compound	space group	theory	result
orthorhombic Pd2Ga3	Immm	ML-r2SCAN meta-GGA	ω_p 6.13 eV
monoclinic Fe2Pt6Ag	C2/m	ML-r2SCAN meta-GGA	ω_p 4.29 eV
tetragonal Ta2Ga	I4/mcm	ML-r2SCAN meta-GGA	ω_p 4.08 eV
tetragonal As4Ge3	P4/m	ML-r2SCAN+rVV10	ω_p 2.49 eV
Zr5B4	Pnma	ML-r2SCAN meta-GGA	ω_p 2.25 eV
rhombohedral Fe5Co2Ag8Au4	R-3m	ML-r2SCAN meta-GGA	ω_p 5.49 eV
Sr3Rh4Zn2	C2/m	ML-r2SCAN meta-GGA	ω_p 2.58 eV
orthorhombic MnNi6Zn2	Fmmm	ML-r2SCAN meta-GGA	ω_p 4.96 eV
Ca2Si2GePd7Rh4	R3m	ML-r2SCAN meta-GGA	ω_p 3.07 eV
orthorhombic Mn2CoSb	Imm2	ML-r2SCAN meta-GGA	ω_p 2.49 eV
orthorhombic LaFeSi	Pnma	ML-r2SCAN meta-GGA	ω_p 1.48 eV
trigonal Nb3Fe25Cu2Sn20	P3m1	ML-r2SCAN meta-GGA	ω_p 2.01 eV
Ti2CrRu9O18	P-3c1	ML-r2SCAN+U	ω_p 1.42 eV
orthorhombic AuHgAs	Imma	ML-r2SCAN meta-GGA	ω_p 3.65 eV
cubic WNi4Rh	F-43m	ML-r2SCAN meta-GGA	ω_p 3.24 eV
tetragonal Zr3Pd5	P4/mmm	ML-r2SCAN, from the Fermi surface	⟨ħω_p⟩ 3.97 eV